1. ordered TiCu4Sb1.75As0.25P2 (P-6m2, no. 187): ML-r2SCAN+rVV10 total magnetic moment per atom 0.00 μ_B/atom
2. NdSSi (P-3m1, no. 164): ML-r2SCAN+D4 (remark: 4f moments left out) total magnetic moment per atom 0.00 μ_B/atom
3. Au2CsHg3 (C2/m, no. 12): ML-r²SCAN total magnetic moment per atom 0.00 μ_B/atom
4. FNbTe (P63mc, no. 186): ML-HSE06+D3 total magnetic moment per atom 0.00 μ_B/atom